Surrogate-model predictions

With ML-estimated r2SCAN+rVV10, we obtain for the TmTl(100)/W2B(001) interface a work of separation of 3.63 J/m². Calculations on the TaSe3(001)/Cu2GeTe3(121) interface with ML-estimated r2SCAN+rVV10 yield a work of separation of 0.49 J/m². With ML-estimated r2SCAN+rVV10, we obtain for the Ag(100)/Ga7Te10(01-12) interface (remark: this method failed a lab check: work of separation) a work of separation of 1.03 J/m². With ML-estimated r2SCAN+rVV10, we obtain for the PdHg(110)/Sr2SnS4(100) interface (remark: this method failed a lab check: work of separation) a work of separation of 0.56 J/m². With ML-estimated r2SCAN+rVV10, we obtain for the NbO(100)/Ba2MgWO6(100) interface (remark: this method failed a lab check: work of separation) a work of separation of 4.13 J/m². Calculations on the CoPt(001)/PdGe(111) interface with ML-estimated r2SCAN+rVV10 yield a work of separation of 3.86 J/m². With ML-estimated r2SCAN+rVV10, we obtain for Pm-3m NdZn(111) on Fm-3m Ag(111) a work of separation of 2.24 J/m². With ML-estimated r2SCAN+rVV10, we obtain for Na(110) bonded to ReB2(10−10) (remark: this method has passed no lab check, and failed one on pairs that react) a work of separation of 1.99 J/m².